Estimated by a model fitted to DFT

compound, space group, case, functional, migration barrier [eV]
β-silicon nitride, -, "migration of the Nb interstitial, +1 charge state", ML-r²SCAN, 0.72
rhombohedral yttrium oxyfluoride, -, "migration of the Zr interstitial, +4 charge state", ML-HSE, 2.34
zinc-blende ZnS, -, "Re–vacancy pair moving on the Zn sublattice, neutral", ML-predicted r²SCAN, 2.03
GaP, F-43m, "As migration by the vacancy mechanism, zinc-blende, on P's site, paired with a vacancy of P, charge -1", ML-estimated r²SCAN, 2.76